1. In₀.₁₈₇₅Al₀.₁₂₅Ga₀.₆₈₇₅As/In₀.₁₈₇₅Al₀.₈₁₂₅Sb interface, (001) orientation, at the in-plane lattice constant of InP: ML-HSE06 + SOC (remark: this method failed a lab check) electron barrier from the first layer into the second 0.60 eV